Estimated by a model fitted to DFT

Calculations on Mg(0001) on Ti-ended CaTiO3(010) (orthorhombic perovskite structure) with estimated r2SCAN+rVV10 (remark: this method failed a lab check: a work of adhesion's change between two substrates) yield a work of separation W$_{sep}$ of 1.2 J/m².
Calculations on I4/mmm Y2BiO2(103) on Pnma BiCuS2(001) with estimated r2SCAN+rVV10 (remark: this method failed a lab check: work of separation) yield a work of separation W$_{sep}$ of 0.9 J/m².
Calculations on cubic Cs(100) grown on hexagonal Hf(0001) with estimated r2SCAN+rVV10 yield a work of separation W$_{sep}$ of 1 J/m².
Calculations on tetragonal MoO$_{2}$(100) grown on cubic DyH$_{2}$(111) with estimated r2SCAN+rVV10 yield a work of separation W$_{sep}$ of 2.6 J/m².
Calculations on Pm-3m TiRe(100) on I-42m V3S(110) with estimated r2SCAN+rVV10 yield a work of separation W$_{sep}$ of 6.3 J/m².
Calculations on trigonal Mg$_{3}$Sb$_{2}$(0001) grown on orthorhombic PbBr$_{2}$(001) with estimated r2SCAN+rVV10 yield a work of separation W$_{sep}$ of 0.6 J/m².
With estimated r2SCAN+rVV10, we obtain for hexagonal SrPd$_{5}$(10$\bar{1}$0) grown on orthorhombic TiSi(001) a work of separation W$_{sep}$ of 3.7 J/m².
With estimated r2SCAN+rVV10, we obtain for tetragonal NbAs(001) grown on rhombohedral RbHoO$_{2}$(10$\bar{1}$1) (remark: this method failed a lab check: work of separation) a work of separation W$_{sep}$ of 1.4 J/m².
Calculations on C2/m TaSb2(20-1) on Fm-3m Ar(111) with estimated r2SCAN+rVV10 (remark: this method failed a lab check: work of separation) yield a work of separation W$_{sep}$ of 0.1 J/m².
With estimated r2SCAN+rVV10, we obtain for I4/mcm CuAl2(101) on Fm-3m Cu(100) a work of separation W$_{sep}$ of 3 J/m².
Calculations on tetragonal ZrSiO$_{4}$(110) grown on tetragonal Cu$_{2}$CdSiTe$_{4}$(001) with estimated r2SCAN+rVV10 yield a work of separation W$_{sep}$ of 0.4 J/m².
Calculations on P63/mmc BN(0001) on P2/c ScNbO4(110) with estimated r2SCAN+rVV10 yield a work of separation W$_{sep}$ of 0.3 J/m².